These calculated values have been blurred a little, so none is exact

When mobile interstitial Sb in charge state -1 in Hf0.5Zr0.5O2 in hafnia's polar orthorhombic form, with Hf and Zr in alternate (001) planes is calculated with approximate r2SCAN (remark: In r2SCAN a form with the displaced host atom further from the guest, or the host further rearranged, lies up to 0.4 eV below the lowest compact form), the activation energy for migration (along [0 0 1]) is 1.24 eV. When a single Al atom replacing Y directly beside Ge on the Y sublattice in bixbyite Y2O3 is calculated with approximate HSE06 (remark: the host may rearrange around Al_Y–Ge_Y(+3)), the binding energy evaluated at the host's own trapped hole's level is 0.34 eV. When the nearest-neighbour configuration of an extra F atom between lattice sites and the Ga-on-Zr substitution in monoclinic ZrO2 is calculated with approximate HSE06 (remark: Ga_Zr–F_i(+1) can rearrange into a lower defect; a lower state of Ga_Zr–F_i(+1) may be missing; F_i(+1) can rearrange into a lower defect; F_i can rearrange into a lower defect), the binding energy of the +1 complex is 1.96 eV. We ran approximate HSE06 on the 1NN complex of F on the O sublattice with Nb on the Ti sublattice in anatase TiO2 and found that its neutral complex dissociation energy is -0.5 eV. We ran approximate HSE06 on a nearest-neighbor pair of In replacing a Ga atom and a B_Ga substitution in wurtzite GaN and found that its ε(+1/0) referenced to the valence band edge is -0.23 eV. When Sr substituting for Hf in monoclinic HfO2 (space group P21/c) is calculated with approximate HSE06 (remark: the host may rearrange around Sr_Hf(+1); the host may rearrange around Sr_Hf(0)), the +1/0 charge-state transition energy above the VBM is 0.71 eV. When the nearest-neighbour pair of the Be_Si substitutional defect and O at a site normally held by C in 4H-SiC (space group P63mc) is calculated with approximate HSE06, the binding energy when E_F lies at the conduction band's bottom is 1.72 eV. When the Ca_Ga-Zn_Ga pair in monoclinic Ga2O3 is calculated with approximate HSE06, the ε(-1/-2) referenced to the valence band edge is 1.77 eV. When a complex of N at a site normally held by B and substitutional Si on the B site at nearest-neighbour separation in hexagonal BN is calculated with approximate HSE06 (remark: the host may rearrange around N_B–Si_B(0)), the pair binding energy at total charge 0 is 1.08 eV. When Si-site N with an adjacent Si vacancy in charge state 0 in Si (diamond-cubic, unpaired electrons: 1) is calculated with approximate r2SCAN (remark: The program warned of excitonic_instability at the lowest form or on the highest hop, so an electronic state may not be the lowest), the migration barrier (in all three dimensions) is 3.31 eV. We ran approximate HSE06 on a C_N substitution next to O substituting for N in wurtzite AlN and found that its transition level above valence band (+1/0) is 0.99 eV. We ran approximate r2SCAN on K atom at an interstitial site, q = +1 in GeO2 (rutile) and found that its diffusion barrier (along [0 0 1]) is 0.15 eV. We ran approximate HSE06 on F at a site normally held by O and Y substituting for Al side by side in corundum (Al2O3) and found that its transition level above valence band (+1/-1) is 6.95 eV. When tellurium substituting for antimony next to a missing antimony atom in zinc-blende GaSb is calculated with approximate HSE06 (remark: Te_Sb–v_Sb(0) can rearrange into a lower defect; the host may rearrange around Te_Sb–v_Sb(0); Te_Sb–v_Sb can rearrange into a lower defect), the transition level for 0/-2 relative to the VBM is 0.8 eV. We ran approximate HSE06 on a V_Zn vacancy beside the Zn vacancy in InGaZnO4 (space group P2/m) (an ordered alloy) (remark: v_Zn–v_Zn(0) can rearrange into a lower defect; v_Zn–v_Zn can rearrange into a lower defect; the host may rearrange around v_Zn(0)) and found that its binding energy (positive if they attract) (between neutral defects) is 1.78 eV.